Rough figures, taken from calculations and perturbed at random.

The approximate HSE06 with spin–orbit coupling result for the conduction-band edge of CdSe above that of Hg0.5625Cd0.4375S0.125Se0.875 of the interface of Hg0.5625Cd0.4375S0.125Se0.875 with cadmium selenide grown on ZnTe(001) is about 0.69 eV.
With exchange and correlation described by approximate HSE06 with spin–orbit coupling, the conduction-band edge of Al0.6875Ga0.3125As above that of Al0.5625Ga0.4375As for the interface of AlGaAs (Al content 56.25%) with AlGaAs (Al content 68.75%) grown on GaAs(001) is about 0.0 eV.
For reference, the approximate HSE06 with spin–orbit coupling conduction-band edge of MgS0.4375Te0.5625 above that of Cd0.5Mg0.5Se0.375Te0.625 for the interface of Cd0.5Mg0.5Se0.375Te0.625 with MgSTe (Te content 56.25%) grown on CdSe0.6875Te0.3125(001) is 0.39 eV.
Our approximate HSE06 with spin–orbit coupling estimate of the conduction-band edge of AlAs0.3125Sb0.6875 above that of InP0.8125Sb0.1875 for the interface of InPSb (Sb content 18.75%) with AlAsSb (Sb content 68.75%) grown on InP0.8125Sb0.1875(001) is about 0.48 eV.
Approximate dielectric-dependent hybrid with spin–orbit coupling puts the conduction-band edge of β-Al1.25In0.5Ga0.25O3 above that of β-In0.5Ga1.5O3 for β-In0.5Ga1.5O3/β-Al1.25In0.5Ga0.25O3 on β-Al1.25In0.5Ga0.25O3(010) at about 0.84 eV.
At the approximate HSE06 with spin–orbit coupling level, the conduction-band edge of Zn0.375Mg0.625S above that of MgS0.9375Se0.0625 for the interface of MgSSe (Se content 6.25%) with ZnMgS (Zn content 37.5%) grown on GaAs(110) is about -0.39 eV.
